Learned estimates of DFT results for materials that may not exist (not first-principles results).

When Fe14Pd44BeB (space group Pm) is calculated with ML-r²SCAN, the 11 component of the elastic stiffness tensor in Voigt notation is 248 GPa.